# Properties predicted by machine learning for possibly hypothetical materials

Formula & Symmetry & System & Theory & Ionization potential (IP) [eV] \\
\hline
AgCd₂InSe₄(110) slab & Pmn2₁, orthorhombic & - & ML-r²SCAN & 5.84 \\
Y₃AsO₇(123) slab & Immm, orthorhombic & - & ML-r²SCAN & 6.26 \\
Mn2VGaO6 & Pnma & (010) surface & ML-r²SCAN & 5.20 \\
cubic lanthanum gallium oxide(111) slab & - & - & ML-r²SCAN & 5.87 \\
SnSiSe₃(101̄) slab & P2₁/m, monoclinic & - & ML-r²SCAN & 5.20 \\
SrAl₂B₂O₇(0001) slab & R32, rhombohedral & - & ML-r2SCAN+rVV10 & 4.35 \\
NiGeTeO₆(0001) slab & P312, trigonal & - & ML-r2SCAN+rVV10 & 6.94 \\
Zn3TeBr3O8F11 & P-1 & (100) surface & ML-r2SCAN+rVV10 & 8.25 \\